Within ML-r2SCAN, Cd$_{6}$AuPt$_{2}$ in C2/m (remark: probably metallic, and in good metals electrons carry most of the heat) is found to have a minimum lattice thermal conductivity of 0.51 W/(m K).

Within ML-r2SCAN, AlPt$_{2}$Zr$_{2}$Sb in I-42d (at T = 300 K) is found to have a frequency below which heat is carried (90%) of 112 cm-1.

a PtSr$_{4}$O$_{6}$(10-11) slab in R-3c was studied in ML-r2SCAN, where its predicted gap at face equals 0.7 eV.

La3Y5Zr2Pd5Pt5 in P1 was studied in ML-r2SCAN, where its elastic constant (C44) equals 29 GPa.

MgPdV$_{2}$O$_{8}$ in P-3 was studied in ML-HSE06, where its predicted least direct gap equals 3.4 eV.

ScRhB in F-43m was studied in ML-r2SCAN, where its density equals 6.3 g/cm³.

BaYO(BO3) in Pnma, No. 62 was studied in ML-r²SCAN shifted to the HSE06 gap, where its direct absorption at 589 nm equals 0 per μm.

Within ML-r²SCAN and r²SCAN+rVV10, CaSb$_{4}$Te$_{7}$ in P-3m1 is found to have a reflectance below the gap of 0.44.

V$_{4}$GdEu$_{3}$O$_{16}$ in C222 was studied in ML-r²SCAN with spin–orbit coupling, where its conduction spin splitting equals 0 meV.

Within ML-r2SCAN, SnGa$_{4}$O$_{7}$ in Pmn2$_{1}$ is found to have a predicted gap slope with log volume of -0.4 eV.

RhNi$_{6}$Zr$_{2}$ in C2/m was studied in ML-r2SCAN, where its resistivity times mean free path equals 13 ×10⁻¹⁶ Ω m².

Sn$_{3}$CoMg in C2/m was studied in ML-r2SCAN, where its absorption of a small sphere in water (400 to 700 nm) equals 10 μm²/μm³.